Estimates, from a fitted model

Table. ML-estimated linear thermal expansion coefficient [10⁻⁶/K].
Sr₈P₂O₁₃ is 13.2
Co1.7Mn0.3N0.721C0.159 is 11.7
KCr(GeO₃)₂ (#15) is 9.6
Ni₀.₉₃Au₀.₀₇ is 13.1
AsCs4F9O4Ti2 is 23.0
K2Cs2TiSe4 is 28.2
Zn0.95Ca0.05I2O6 is 25.1
Pb₀.₆₆Sb₀.₃₄ is 21.8
Cr₅GeB₂ (#140) is 10.3
Hf2SSb is 9.7
Ba₃N₂ is 16.0
AsCoO4 is 9.9
NiFeBO₄ is 8.7
Mo₄Sc₂Al₃C₃ (#15) is 8.1
YCu₁₅Pd₈ is 14.1
Sm₂Ge₂Se₂O₅ is 7.7
Al₁.₀₃₆Ni₀.₉₁₆Pt₀.₀₁₁₅Tb₀.₀₃₄₅ is 12.6
Tm₂Ga₃C₃W₄ is 7.8
DyPdC is 9.3
BaSe₂O₅ is 22.0
Ir0.19Re0.81 is 5.6
Cu2SiSe4 is 13.1
Ni₀.₁Co₀.₉Cr₂O₄ is 7.5
FePd₂F₆ is 10.2